Sr3SiO5 (P6_3mc), Ta substitutional on Si, at the allowed chemical potentials that minimize its formation energy
functional: ML-r²SCAN with HSE06 band edges
remark: further charges may be stable
formation energy for EF in the middle of the band gap: 0.4 eV

MgAs6 (P6/mmm)
functional: ML-r²SCAN
electron-phonon resistivity at 300 K: 44 micro-ohm cm

CsV2AlS4 (Cmc2_1)
functional: ML-r²SCAN
r2SCAN electronic dielectric constant: 5.9

Ru3Tc/amorphous HfO2 interface
functional: ML-r²SCAN
remark: a learned potential made the glass
work of adhesion Wad for rigid separation: 2.1 J/m²